Surrogate-model predictions for possibly hypothetical materials (not first-principles results)

formula & functional & free energy of segregation to grain boundaries [eV] \\
\hline
Mo host with Al solute at T = 400 K & ML-DFT-r2SCAN & -0.3 \\
Re in Ni at 400 K & ML-DFT-r2SCAN & -0.2 \\